These calculated values have been blurred a little, so none is exact.

With approximate PBE0, the binding energy of the complex ((N_O–Sr_Hf)³⁻ formed from N_O⁻ + Sr_Hf²⁻, isolated defects minus complex) for the Sr_Hf–N_O pair in hafnia (HfO2) (Pca2_1, orthorhombic) is -0.55 eV.
The predicted GB segregation energy E_seg per defect for Cu Σ3(111) GB (variant 2) + O_i (site 1, 12× cell), using approximate r2SCAN, is about -0.52 eV.
The approximate HSE06 number for the solute energy relative to the main interface site (substituted for Ga, second atomic layer on the GaAs side) of Mg in place of Al or Ga at the interface of Al0.5Ga0.5As on GaAs(001) (1.56×10¹⁴ per cm²) is about 0.0 eV.
Density functional theory with approximate r²SCAN+rVV10 with HSE06 band edges puts the conduction band offset Ec(Mo0.5W0.5Se2) − Ec(MoTe2) for a bilayer with MoxW1−xSe2 (x = 0.5) on top of molybdenum ditelluride at -0.25 eV.
